These calculated values have been blurred a little, so none is exact.

For Al on Ti's site next to Mg on Ti's site in tetragonal SrTiO3 (I4/mcm) (remark: sensitive to the host's soft mode; the perfect host can distort, which the reference lacks), the metastable E(2-/3-) - E_VBM at the approximate r2SCAN level of theory is about 0.39 eV.
For the magnesium iodide (0001)/barium hexafluorogermanate (11-20) interface, approximate r2SCAN+rVV10 with HSE06 band edges gives the CBM of MgI2 relative to BaGeF6 as -0.6 eV.
For a system consisting of Y on La's site next to interstitial O in hexagonal La2O3 (P-3m1), the approximate r2SCAN metastable E(0/-) - E_VBM is 1.72 eV.
The approximate HSE06 + spin-orbit coupling number for the CBM of CdS relative to Cd0.5625Mg0.4375S0.875Te0.125 of Cd0.5625Mg0.4375S0.875Te0.125/CdS on CdS(001) is -0.3 eV.
For Mg replacing Al or Ga at the interface of Al0.25Ga0.75N grown on GaN(0001) (at a coverage of 2.85 × 10¹⁴ atoms cm⁻²), the E(dopant in Al0.25Ga0.75N) − E(dopant in GaN) expected from approximate HSE06 is 0.09 eV.
Going by approximate r2SCAN (VASP, relaxed, force limit: 0.01), the segregation energy relative to the bulk for the phosphorus impurity occupying silicon site 1 in plane 4, surrounded by 4 Si, at an amorphous Ti0.33Si0.67 contact on silicon (sample 1) should be about -0.3 eV.
Here the binding energy of the complex for neutral pair from neutral constituents (isolated defects minus complex) for P on Ge's site next to P on Ge's site in α-quartz GeO2 (P3121) (remark: the host may rearrange around P_Ge–P_Ge(0)) is given by approximate HSE06 as 1.3 eV.
With exchange and correlation described by approximate r2SCAN, the E(-/2-) - E_VBM for B-site C next to N-site O (CB–ON) in h-boron nitride is about 4.81 eV.
Within approximate HSE06, the ΔE (main interface site → interstitial site in bulk AlN) for the fluorine interstitial at the interface between AlN and the GaN(0001) substrate (at a coverage of 2.85 × 10¹⁴ atoms cm⁻²) comes to about -0.23 eV.
The entry for migration of the Sn_Rh–Vac_Rh pair in rhodium records the approximate r2SCAN solute–vacancy pair binding energy (negative = repulsive) as about 0.34 eV.
Within the approximate r2SCAN approximation, the E(2+/0) - E_VBM for N-site O next to N-site O (ON–ON) in aluminum nitride takes the value 3.87 eV.
The electron Schottky barrier shift Δφ_Bn that approximate HSE06 + spin-orbit coupling assigns to the arsenic impurity occupying silicon site 1 in plane 4, surrounded by 4 Si, at an amorphous Mo0.33Si0.67 contact on silicon (sample 1) is about -0.5 eV.
Density functional theory with approximate HSE06 puts the binding energy of the complex for neutral pair from neutral constituents (isolated defects minus complex) for antisite Si on the Hf sublattice next to a Hf vacancy defect (SiHf–VHf) in zircon-type hafnium silicate at about 2.0 eV.
System: the Ge/Si(110) heterostructure with an interfacial Ge or Si atom replaced by Pb (at a coverage of 0.8 × 10¹⁴ atoms cm⁻²); functional: approximate r2SCAN; band offset shift (Ge − Si): about 0.02 eV.
System: In0.3125Ga0.6875As/In0.3125Al0.5Ga0.1875As0.375P0.625 on GaAs(001); functional: approximate HSE06 + spin-orbit coupling; CBM of In0.3125Al0.5Ga0.1875As0.375P0.625 relative to In0.3125Ga0.6875As: about 0.44 eV.
In the case of migration of the S_N–Vac_N pair in gallium nitride (charge state +2) (remark: The guest and the vacancy have formal charges of one sign, so they may repel, and be kept together only by the definition), the energy of the highest-lying transition state in which the impurity atom moves from approximate HSE06 is about 4.12 eV.
For O-site F next to an O vacancy defect (FO–VO) in baddeleyite (zirconia), the binding energy of the complex for neutral pair from neutral constituents (isolated defects minus complex) at the approximate HSE06 level of theory is about 0.37 eV.
The table lists the approximate HSE06 binding energy of the complex for neutral pair from neutral constituents (isolated defects minus complex) for Ga-site Al next to a Zn vacancy defect (AlGa–VZn) in IGZO (P2/m, atomically ordered alloy) (remark: the host may rearrange around Al_Ga–v_Zn(0); Al_Ga–v_Zn can rearrange into a lower defect; the host may rearrange around v_Zn(0)) as about 0.22 eV.
